* a-PON: ML-r2SCAN+rVV10 (remark: a learned potential made the glass) mass per unit volume 3.02 g/cm3
* amorphous Si94Ti6 oxynitride with 22% N: ML-r²SCAN (remark: a learned potential made the glass) energy of formation per atom -2.43 eV per atom
* orthorhombic Na5TaTl2As4 (No. 62): ML-HSE predicted band gap 1.44 eV
* triclinic Ac10B2Br15 (No. 2): ML-r2SCAN+rVV10 heat of formation -1.81 eV per atom
* tetragonal Ag2WO4 (No. 111): ML-r2SCAN+rVV10 effective mass of a hole (m*h) 1.88 m₀
* tetragonal Rb2HgI4 (110) surface (No. 82), from the bulk band edges: ML-HSE E_vac − E_VBM 6.21 eV
* tetragonal RbBe4As3 (102) surface (No. 123): ML-r²SCAN E_surf 0.37 J m-2
* monoclinic Ca3Mn2(CN2)5 (No. 12): ML-r2SCAN and r2SCAN+rVV10 static k value 10.2